Please note that all values here are machine-learned estimates of the indicated method's results, not actual calculations or measurements. Some random noise has been added.

We consider the N-C pair (N<sub>Te</sub>–C<sub>Cd</sub>) in cubic CdTe, for which the ML-estimated hybrid DFT (HSE06) binding energy of the complex for neutral pair from neutral constituents (isolated defects minus complex) is 4.0 eV.
With the ML-estimated hybrid DFT (HSE06) functional, the binding energy (positive if they attract) (between neutral defects) for the aluminum-chlorine pair (Al$_{Ga}$–Cl$_{N}$) in alpha-gallium(III) nitride works out to about 1.6 eV.
According to ML-estimated hybrid DFT (HSE06), the binding energy (positive if they attract) (between neutral defects) for a vacancy of O next to Zr on Cu's site in Cu2O (Pn-3m) equals about 0.2 eV.
Checked the ML-estimated DFT (r2SCAN) segregation energy per dopant atom for an interstitial Ru atom at the interface of HfIr<sub>3</sub> on Si(111) (remark: an idealized interface) and got -2.0 eV.
What does ML-estimated r2SCAN+rVV10 give for the work of separation after relaxation of the Ag(111)/calcium hexaboride-type YB<sub>6</sub>(111) boundary decorated with 8.1 atoms of Cl per square nanometre (remark: this method has passed no lab check, and failed one on pairs that react)? 0.7 J m⁻².
The ML-estimated hybrid DFT (HSE06) value of the binding energy of the complex for neutral defects (energy cost of separating the pair) for Al on Ge's site next to Pt on Ge's site in diamond-cubic Ge (Fd-3m) is 0.2 eV.
Within ML-estimated hybrid DFT (HSE06), the cluster binding energy (isolated neutral vacancy and dopants minus the neutral cluster) for a vacancy whose nearest neighbours include two Mg in α-Ge comes to about 3.0 eV.
Evaluating the bulk-to-interface segregation energy for an interface between a-Y<sub>2</sub>Zr<sub>2</sub>O<sub>7</sub> and Si<sub>3</sub>Ge(001) containing the N_Si substitutional defect (remark: an idealized interface; a learned potential made the glass) with ML-estimated DFT (r2SCAN) gives -2.13 eV.
[ML-estimated hybrid DFT (HSE06)] The capture energy (drop in energy on adding one neutral interstitial to the neutral cluster) for interstitial Pt bound to a vacancy with one B on neighbouring lattice sites in diamond cubic Si (Fd-3m) is 5.2 eV.
